Estimated by a model fitted to DFT

1. β-Ga2O3, pair made of tungsten incorporated on the gallium sublattice and chlorine incorporated on the oxygen sublattice (W(Ga)–Cl(O)): ML-HSE binding energy (positive if they attract) (Fermi level at the host's own trapped hole's level) -1.38 eV
2. diamond cubic Si, pair made of a chlorine interstitial and a zinc substitutional (Cl(i)–Zn(Si)): ML-estimated HSE (remark: shallow levels aren't counted) transition level above valence band (0/-1) 0.48 eV
3. monoclinic ZrO2 (P21/c, no. 14), pair made of a sodium interstitial and nitrogen incorporated on the oxygen sublattice (Na(i)–N(O)): ML-HSE (remark: shallow levels aren't counted) transition level above valence band (+6/+5) 0.86 eV
4. zinc-blende ZnTe, hydrogen hopping between interstitial positions, 1+ charge state: ML-HSE migration barrier 0.52 eV
5. zinc-blende GaP (F-43m, no. 216), pair made of silicon incorporated on the gallium sublattice and hafnium incorporated on the gallium sublattice (Si(Ga)–Hf(Ga)): ML-estimated HSE binding energy (positive if they attract) (between neutral defects) -0.21 eV
6. corundum (Al2O3), pair made of a copper interstitial and beryllium incorporated on the aluminum sublattice (Cu(i)–Be(Al)): estimated HSE (remark: shallow levels aren't counted) transition level above valence band (0/-2) 7.64 eV
7. rutile SnO2 (P42/mnm, no. 136), pair made of a copper interstitial and silicon incorporated on the tin sublattice (Cu(i)–Si(Sn)): ML-HSE (remark: shallow levels aren't counted) transition level above valence band (+3/+2) 0.23 eV
8. monoclinic HfO2, vacancy-assisted diffusion of substitutional iron on hafnium sites, neutral charge state: estimated r²SCAN migration barrier 3.3 eV
9. InGaZnO4 (P2/m, no. 10), pair made of tantalum incorporated on the zinc sublattice and hafnium incorporated on the gallium sublattice (Ta(Zn)–Hf(Ga)), an ordered alloy: ML-estimated HSE (remark: shallow levels aren't counted) transition level below conduction band (+4/+3) 0.82 eV
10. zincite (ZnO), pair made of a zinc vacancy and silver incorporated on the zinc sublattice (V(Zn)–Ag(Zn)): ML-estimated HSE (remark: shallow levels aren't counted) transition level above valence band (-2/-3) 2.46 eV
11. BN (F-43m), Ga on B's site next to Mg on B's site: surrogate HSE binding energy (positive if they attract) (Fermi level at mid-gap) -0.28 eV
12. HfZrO4 (Pc, no. 7), pair made of an oxygen self-interstitial and a hafnium-on-oxygen antisite (O(i)–Hf(O)), an ordered alloy: ML-predicted HSE binding energy (positive if they attract) (between neutral defects) 5.2 eV
13. zinc-blende CdTe, vacancy-assisted diffusion of substitutional oxygen on tellurium sites, 2+ charge state: ML-estimated HSE migration barrier 1.29 eV
14. zinc-blende BAs, calcium hopping between interstitial positions, 2+ charge state: surrogate HSE migration barrier 1.85 eV
15. zinc-blende ZnS, rhenium hopping between interstitial positions, 1- charge state: estimated HSE migration barrier 1.2 eV
16. wurtzite AlN (P63mc), Fe on Al's site next to Lu on Al's site: ML-predicted HSE (remark: shallow levels aren't counted) transition level above valence band (0/-1) 3.3 eV
17. zinc-blende GaSb, nickel hopping between interstitial positions, 1+ charge state: surrogate r²SCAN migration barrier 0.3 eV
18. beta-Si3N4, pair made of rhenium incorporated on the silicon sublattice and boron incorporated on the silicon sublattice (Re(Si)–B(Si)): ML-predicted HSE binding energy (positive if they attract) (B_Si(-1) + Re_Si(-2) → B_Si–Re_Si(-3)) -0.72 eV
19. zircon-type HfSiO4, bromine hopping between interstitial positions, 3+ charge state: surrogate r²SCAN migration barrier 1.23 eV
20. rhombohedral YOF, tin hopping between interstitial positions, 4+ charge state: ML-estimated r²SCAN migration barrier 2.62 eV
21. Cu2O (Pn-3m), Sn on Cu's site next to interstitial H: ML-estimated HSE (remark: shallow levels aren't counted) transition level above valence band (+1/0) 0.69 eV
22. diamond-cubic Ge, pair made of a fluorine interstitial and a boron substitutional (F(i)–B(Ge)): ML-predicted HSE (remark: shallow levels aren't counted) transition level above valence band (0/-2) 0.58 eV
23. 4H-SiC, pair made of an iron interstitial and magnesium incorporated on the silicon sublattice (Fe(i)–Mg(Si)): estimated HSE binding energy (positive if they attract) (between neutral defects) 3.5 eV
24. cubic In2O3, pair made of nickel incorporated on the indium sublattice and fluorine incorporated on the oxygen sublattice (Ni(In)–F(O)): ML-estimated HSE binding energy (positive if they attract) (F_O(+1) + Ni_In(-1) → F_O–Ni_In(0)) 0.74 eV
25. argutite (GeO2), pair made of an oxygen vacancy and nickel incorporated on the germanium sublattice (V(O)–Ni(Ge)): ML-HSE (remark: shallow levels aren't counted) transition level above valence band (0/-2) 3.45 eV
26. zinc-blende SiGe (F-43m), Au on Ge's site next to Br on Ge's site, an ordered alloy: surrogate HSE binding energy (positive if they attract) (Au_Ge(-1) + Br_Ge(+1) → Au_Ge–Br_Ge(0)) 1.16 eV
27. anatase TiO2, pair made of a vanadium interstitial and a lithium interstitial: ML-HSE binding energy (positive if they attract) (Li_i(+1) + vanadium_i(+1) → Li_i–vanadium_i(+2)) 0.04 eV
28. CaF2 (Fm-3m, no. 225), pair made of sodium incorporated on the calcium sublattice and beryllium incorporated on the calcium sublattice (Na(Ca)–Be(Ca)): ML-predicted HSE (remark: shallow levels aren't counted) transition level above valence band (-2/-3) 9.16 eV
29. rock-salt ZrN, vacancy-assisted diffusion of substitutional arsenic on zirconium sites: ML-predicted r²SCAN migration barrier 2.96 eV
30. hexagonal La2O3 (P-3m1, no. 164), pair made of gallium incorporated on the lanthanum sublattice and calcium incorporated on the lanthanum sublattice (Ga(La)–Ca(La)): surrogate HSE binding energy (positive if they attract) (Fermi level at the conduction band's bottom) -0.07 eV
31. low quartz (SiO2), pair made of strontium incorporated on the silicon sublattice and scandium incorporated on the silicon sublattice (Sr(Si)–Sc(Si)): ML-estimated HSE (remark: shallow levels aren't counted) transition level above valence band (-1/-2) 3.7 eV
32. rhombohedral LaAlO3, niobium hopping between interstitial positions, 2+ charge state: estimated HSE migration barrier 1.87 eV